compound & space group & method & result \\
\hline
Sr2Mn2SnF8 & C2/m & ML-r²SCAN+U shifted to the HSE06 gap & birefringence Δn at long wavelengths 0.040 \\
Hg3GeS2F6 & P-3m1 & ML-r²SCAN+rVV10 & estimated electronic band gap E$_g$ with SOC included 3.44 eV \\
HfZrRh & Cmcm & ML-r2SCAN meta-GGA & lowest principal unscreened plasma frequency 3.40 eV \\
ordered Hf$_{1.5}$Zr$_{0.5}$Rh & P4/mmm & ML-r2SCAN meta-GGA & luminous transmittance T$_{lum}$ for a 10 nm thin film 26.5 % \\